Estimated by a model fitted to DFT

Q: What does estimated r2SCAN+rVV10 give for tetragonal TiAl3(101) covered by tetragonal Nb5Te4(110)?
A: The work of separation per unit area is 1.58 J m⁻².

Task: estimate the estimated r2SCAN+rVV10 result for tetragonal Sn(100) covered by hexagonal Pt2Ge(11-21).
Answer: work of separation per unit area 1.94 J m⁻²

Task: estimate the estimated r2SCAN+rVV10 result for Sr(111) on N-ended Ta2N(11−21) (remark: this method has passed no lab check, and failed one on pairs that react).
Answer: interface separation energy 1.64 J m⁻²

Task: estimate the estimated r2SCAN+rVV10 result for cubic KCl(100) covered by tetragonal ZrSiS(001) (remark: this method failed a lab check: work of separation).
Answer: work of separation per unit area 0.22 J m⁻²